{"compound": "Ba2GaNbO6", "space_group": "Fm-3m", "system": "V on Nb's site, in the growth that favours it most", "method": "ML-r2SCAN with HSE06 band edges", "remark": "further charges may be stable", "formation energy with Fermi level in mid gap [eV]": 0.99}
{"compound": "TeS2", "space_group": "R-3m", "system": "interstitial S, in the growth that favours it most", "method": "ML-r2SCAN+rVV10 with HSE06 band edges", "remark": "further charges may be stable", "formation energy with Fermi level in mid gap [eV]": 0.56}
{"compound": "tetragonal Ba₂OS", "space_group": "I-42d, no. 122", "system": "missing barium atom, optimal growth conditions for forming the defect", "method": "ML-r2SCAN with HSE06 band edges", "remark": "further charges may be stable", "formation energy with Fermi level in mid gap [eV]": 1.45}
{"compound": "monoclinic Ba₄O₄S₃", "space_group": "Pm, no. 6", "system": "missing barium atom, optimal growth conditions for forming the defect", "method": "ML-r2SCAN with HSE06 band edges", "remark": "further charges may be stable", "formation energy with Fermi level in mid gap [eV]": 0.56}
{"compound": "monoclinic O₈P₄Pb", "space_group": "C2/m, no. 12", "system": "interstitial oxygen", "method": "an ML model of the study of a defect (r2SCAN, against HSE06's band edges)", "remark": "further charges may be stable", "defect's formation energy in mid-gap, under the growth that favours it [eV]": 0.74}
{"compound": "perovskite CaHfS₃", "system": "substitutional chlorine on the sulfur site, optimal growth conditions for forming the defect", "method": "ML-r2SCAN with HSE06 band edges", "remark": "further charges may be stable", "formation energy with Fermi level in mid gap [eV]": -0.25}
{"compound": "tetragonal Cu₂GeSe₄Zn", "space_group": "I-42m, no. 121", "system": "aluminum in an interstitial position, optimal growth conditions for forming the defect", "method": "ML-r2SCAN with HSE06 band edges", "remark": "further charges may be stable", "formation energy with Fermi level in mid gap [eV]": 3.12}
{"compound": "Zn2P2S6", "space_group": "C2/m", "system": "Br on S's site, in the growth that favours it most", "method": "ML-r2SCAN+rVV10 with HSE06 band edges", "remark": "further charges may be stable", "formation energy with Fermi level in mid gap [eV]": 1.59}
{"compound": "Mg6GeO8", "space_group": "Fm-3m", "system": "Au on Ge's site, in the growth that favours it most", "method": "ML-r2SCAN with HSE06 band edges", "remark": "further charges may be stable", "formation energy with Fermi level in mid gap [eV]": 3.03}
{"compound": "tetragonal As₂SiZn", "space_group": "I-42d, no. 122", "system": "substitutional phosphorus on the silicon site, optimal growth conditions for forming the defect", "method": "ML-r2SCAN with HSE06 band edges", "remark": "further charges may be stable", "formation energy with Fermi level in mid gap [eV]": 1.14}
{"compound": "tetragonal Ag₂BInS₄", "space_group": "I-4, no. 82", "system": "hydrogen in an interstitial position, optimal growth conditions for forming the defect", "method": "ML-r2SCAN with HSE06 band edges", "remark": "further charges may be stable", "formation energy with Fermi level in mid gap [eV]": 1.48}
{"compound": "monoclinic HgMg₂Se₃", "space_group": "Cc, no. 9", "system": "substitutional lithium on the magnesium site, optimal growth conditions for forming the defect", "method": "ML-r2SCAN+rVV10 with HSE06 band edges", "remark": "further charges may be stable", "formation energy with Fermi level in mid gap [eV]": 0.37}